Machine-learning estimates, not calculations

fcc Co(110)/bcc W(110) interface by ML-predicted r2SCAN+rVV10 -> work of interfacial separation 5.21 J m-2
Im-3m Fe(110) on P4/mmm TiAlN2(110) [rock salt (100)] by ML-predicted r2SCAN+rVV10 -> work of interfacial separation 2.45 J m-2
Fm-3m Ca(111) on Pm-3m TbZn(110) by ML-predicted r2SCAN+rVV10 -> work of interfacial separation 1.47 J m-2
orthorhombic GeS(001)/orthorhombic YAlO$_{3}$(100) interface by ML-predicted r2SCAN+rVV10 -> work of interfacial separation 0.6 J m-2
fcc Cu(100)/tetragonal BaAu$_{2}$O$_{4}$(112) interface by ML-predicted r2SCAN+rVV10 (remark: this method failed a lab check: work of separation) -> work of interfacial separation 2.81 J m-2
cubic V$_{3}$Sb(111)/MAX-phase Ti$_{2}$AlN(0001) interface by ML-predicted r2SCAN+rVV10 -> work of interfacial separation 4.06 J m-2
γ-Sr$_{2}$GeSe$_{4}$(010)/antiperovskite Sr$_{3}$BiN(110) interface by ML-predicted r2SCAN+rVV10 -> work of interfacial separation 1.23 J m-2
cubic RuAl(100)/C15 ScNi$_{2}$(111) interface by ML-predicted r2SCAN+rVV10 -> work of interfacial separation 4.82 J m-2
scheelite-type HfGeO$_{4}$(001)/tetragonal HfO$_{2}$(001) interface by ML-predicted r2SCAN+rVV10 -> work of interfacial separation 3.71 J m-2
hexagonal Ti$_{2}$GaC(0001)/orthorhombic PtSi(100) interface by ML-predicted r2SCAN+rVV10 -> work of interfacial separation 4.48 J m-2
tetragonal TaP(001)/tetragonal Zr$_{2}$Si(101) interface by ML-predicted r2SCAN+rVV10 -> work of interfacial separation 4.42 J m-2
tetragonal MnO$_{2}$(100)/hexagonal Si$_{3}$N$_{4}$(11$\bar{2}$0) interface by ML-predicted r2SCAN+rVV10 -> work of interfacial separation 2.43 J m-2
cubic LaMg$_{2}$(100)/orthorhombic LaAsTe(101) interface by ML-predicted r2SCAN+rVV10 (remark: this method failed a lab check: work of separation) -> work of interfacial separation 1.23 J m-2
hexagonal Zr$_{5}$Ge$_{3}$(10$\bar{1}$0)/hexagonal Nb$_{2}$GaC(0001) interface by ML-predicted r2SCAN+rVV10 -> work of interfacial separation 4.31 J m-2
hexagonal Zr$_{5}$Al$_{3}$C(0001)/hexagonal CdSe(0001)B interface by ML-predicted r2SCAN+rVV10 (remark: this method failed a lab check: work of separation) -> work of interfacial separation 2.16 J m-2
Sb(0001) in contact with N-terminated Ta$_{2}$N(11$\bar{2}$1) (ε-Fe2N type) by ML-predicted r2SCAN+rVV10 (remark: this method has passed no lab check, and failed one on pairs that react) -> work of separation (WoS) 0.63 J m-2